* two-layer HfTiS₄ slab: ML-r2SCAN+rVV10 (remark: this method failed a lab check) work of separation 0.291 J/m²
* two-layer VRhS₄ slab: ML-r2SCAN+rVV10 (remark: this method failed a lab check) work of separation 0.372 J/m²
* bilayer TiNbTe4: ML-r2SCAN+rVV10 (remark: this method failed a lab check) work of separation 0.371 J/m²
* two-layer MnI₂ slab: ML-r2SCAN+rVV10 (remark: this method failed a lab check) work of separation 0.198 J/m²
* bilayer Nb2PtS6: ML-r2SCAN+rVV10 (remark: this method failed a lab check) work of separation 0.352 J/m²
* two-layer ZrTe₂Br₂ slab: ML-r2SCAN+rVV10 (remark: this method failed a lab check) work of separation 0.234 J/m²
* two-layer Cd₂I₅ slab: ML-r2SCAN+rVV10 (remark: this method failed a lab check) work of separation 0.211 J/m²
* two-layer NbFeTe₂ slab: ML-r2SCAN+rVV10 (remark: this method failed a lab check) work of separation 0.356 J/m²
* two-layer CrI₃ slab: ML-r2SCAN+rVV10 (remark: this method failed a lab check) work of separation 0.212 J/m²
* two-layer VAsSe₃ slab: ML-r2SCAN+rVV10 (remark: this method failed a lab check) work of separation 0.307 J/m²
* two-layer GeCrSe slab: ML-r2SCAN+rVV10 (remark: this method failed a lab check) work of separation 0.407 J/m²
* two-layer Th₃Se₂ slab: ML-r2SCAN+rVV10 (remark: this method failed a lab check) work of separation 0.407 J/m²